Rough figures, taken from calculations and perturbed at random

According to approximate HSE, Zr on Y's site next to a vacancy of Y in cubic Y2O3 (Ia-3) has a pair binding energy (positive means attraction) for Fermi level at the conduction band minimum of 0.18 eV. According to approximate HSE, Hf-site Si paired with Hf-site Al (SiHf–AlHf) in polar orthorhombic hafnium oxide (Pca21, no. 29) has a pair binding energy (positive means attraction) for Al_Hf′ + Si_Hf^× → (Al_Hf-Si_Hf)′ of 0.75 eV. At the approximate HSE level, Al-site Li paired with Al-site Li (LiAl–LiAl) in w-aluminum nitride (remark: Li_Al–Li_Al can rearrange into a lower defect) shows a pair binding energy (positive means attraction) for Li_Al′′ + Li_Al′ → (Li_Al-Li_Al)′′′ of -0.4 eV. According to approximate HSE, N on C's site next to Si on C's site in 4H-SiC (P63mc) has a pair binding energy (positive means attraction) for N_C^• + Si_C^× + 2 e⁻ → (N_C-Si_C)′ of 0.89 eV. At the approximate HSE level, a vacant Zn site paired with Zn-site Sn (VZn–SnZn) in wurtzite zinc oxide shows a pair binding energy (positive means attraction) for neutral pair from neutral constituents of 4.34 eV. At the approximate HSE level, Au on Si's site next to interstitial O in diamond cubic Si (Fd-3m) shows a pair binding energy (positive means attraction) for Au_Si′ + O_i^× → (Au_Si-O_i)′ of 0.92 eV. At the approximate HSE level, a vacant N site paired with N-site O (VN–ON) in β-silicon nitride (remark: the host may rearrange around O_N(0)) shows a pair binding energy (positive means attraction) for O_N^× + Va_N′ → (O_N-Va_N)′ of 1.57 eV. According to approximate HSE, Mo-site Ti paired with S-site N (TiMo–NS) in 2H-molybdenum disulfide has a pair binding energy (positive means attraction) for N_S′ + Ti_Mo′ → (N_S-Ti_Mo)′′ of -0.36 eV. According to approximate HSE, a vacant O site paired with Si-site Al (VO–AlSi) in zirconium silicate (I41/amd, no. 141) has a pair binding energy (positive means attraction) for Al_Si′ + Va_O^× → (Al_Si-Va_O)′ of -0.04 eV. At the approximate HSE level, Si-site As paired with Si-site As (AsSi–AsSi) in low quartz (silica) shows a pair binding energy (positive means attraction) for As_Si^• + As_Si^• → (As_Si-As_Si)^•• of -1.33 eV. At the approximate HSE level, P on a lattice site paired with N on a lattice site (PGe–NGe) in diamond-cubic germanium shows a pair binding energy (positive means attraction) for N_Ge′ + P_Ge^• → (N_Ge-P_Ge)^× of 1.04 eV. At the approximate HSE level, a vacant Te site paired with Cd-site Na (VTe–NaCd) in zinc blende cadmium telluride shows a pair binding energy (positive means attraction) for Na_Cd′ + Va_Te^× → (Na_Cd-Va_Te)′ of 0.44 eV.